| compound | space group | method | result |
|---|---|---|---|
| monoclinic Sr2PaSb3 | C2/m | ML-r2SCAN | ε_∞ (r2SCAN) 13.3 |
| orthorhombic Ba3SrSe4O12 | Pmm2 | ML-HSE06 | ε_∞ 3.07 |
| monoclinic LaGaSe2 | P21/m | ML-r2SCAN and HSE06 | ε_∞ 10.6 |
| monoclinic SrGdAgS3 | C2/m | ML-HSE06 | ε_∞ 5.85 |
| LaErO2Te | I4mm | ML-HSE06 | ε_∞ 6.12 |
| tetragonal Ba3WN4 | I-42m | ML-HSE06 | ε_∞ 4.97 |
| AgAl3P2Te2 | P-4m2 | ML-r2SCAN | ε_∞ (r2SCAN) 7.77 |
| rhombohedral RhRuF6 | R-3 | ML-r2SCAN and HSE06 | ε_∞ 3.79 |
| hexagonal Ce3AgGeS7 | P63 | ML-HSE06 | ε_∞ 6.18 |
| orthorhombic LuYAl2O6 | Pmc21 | ML-r2SCAN | ε_∞ (r2SCAN) 3.84 |
| orthorhombic Ca2ZnP2 | Ibam | ML-r2SCAN and r2SCAN+rVV10 | ε_∞ 8.4 |
| trigonal Mg2SeO | P3m1 | ML-HSE06 | ε_∞ 3.84 |
| triclinic Ti3Mn6NiAu3O18 | P1 | ML-HSE06 | ε_∞ 6.07 |
| orthorhombic PtAs2 | Pna21 | ML-r2SCANh | ε_∞ 19.7 |
| triclinic Ca2Cd2SbAs2P | P-1 | ML-HSE06 | ε_∞ 11.6 |
| orthorhombic Na3In3SnTe4S4 | Ima2 | ML-r2SCAN and r2SCAN+rVV10 | ε_∞ 5.98 |
| KBiS2 | R-3m | ML-r2SCAN | ε_∞ (r2SCAN) 6.98 |
| monoclinic La6CuNi2O15 | C2/c | ML-HSE06 | ε_∞ 6.08 |
| orthorhombic GaKBr4 | P212121 | ML-r2SCAN | ε_∞ (r2SCAN) 2.96 |
| monoclinic YGa(PO4)2 | P21 | ML-r2SCAN | ε_∞ (r2SCAN) 2.77 |
| monoclinic Rb3Nb2Fe3BiSe9 | P21/m | ML-r2SCAN | ε_∞ 8.7 |
| monoclinic Zr3O3N2 | Cm | ML-r2SCAN | ε_∞ 5.48 |
| tetragonal Mg2ZrO4 | P4122 | ML-PBEsol+U | ε_∞ 3.58 |
| Ag8TeSe6 | Pmn21 | ML-r2SCAN and r2SCAN+rVV10 | ε_∞ 11.9 |
| monoclinic Cu2Ti2O5 | C2/c | ML-r2SCAN | ε_∞ (r2SCAN) 7.17 |
| K2W3O10 | C2/c | ML-HSE06 | ε_∞ 3.38 |
| rhombohedral ZnInPS | R-3 | ML-r2SCAN | ε_∞ (r2SCAN) 7.23 |
| orthorhombic Cs5As2Br2 | Cmce | ML-r2SCAN and r2SCAN+rVV10 | ε_∞ 4.17 |
| monoclinic Hf3SnO8 | C2/c | ML-r2SCAN | ε_∞ 4.36 |
| cubic SnTaF7 | Pa-3 | ML-r2SCAN | ε_∞ 2.82 |
| monoclinic ZnBeGeSiN4 | Pc | ML-r2SCAN | ε_∞ (r2SCAN) 4.82 |
| monoclinic As2O5 | P21/c | ML-r2SCAN and r2SCAN+rVV10 | ε_∞ 3.51 |